Surrogate-model predictions

formula & functional & remark & work of separation [J/m²] \\
\hline
I41md TaP(001) on Fm-3m Pd(111) & estimated r2SCAN+rVV10 & - & 5.67 \\
Ba(110) bonded to anti-CdI2-structured Nb$_{2}$C(01$\bar{1}$2) & estimated r2SCAN+rVV10 & this method has passed no lab check, and failed one on pairs that react & 1.65 \\
Zr(10$\bar{1}$0) [P6$_{3}$/mmc]/CaAl$_{4}$O$_{7}$(110) [C2/c] interface & estimated r2SCAN+rVV10 & this method failed a lab check: work of separation & 2.33 \\
Fm-3m Pd(110) on P-62m SrP(10-10) & estimated r2SCAN+rVV10 & this method failed a lab check: work of separation & 2.85 \\
Pnnm PtO2(010) on F-43m CdTe(110) & estimated r2SCAN+rVV10 & - & 1.55 \\
VH$_{2}$(110) [Fm$\bar{3}$m]/Ca$_{2}$PI(10$\bar{1}$4) [R$\bar{3}$m] interface & estimated r2SCAN+rVV10 & this method failed a lab check: work of separation & 1.19 \\
I4/mmm TiAl3(112) on Fm-3m Pt(100) & estimated r2SCAN+rVV10 & - & 5.33 \\
TiIr$_{3}$(110) [Pm$\bar{3}$m]/YSi$_{2}$(001) [I4$_{1}$/amd] interface & estimated r2SCAN+rVV10 & - & 5.37 \\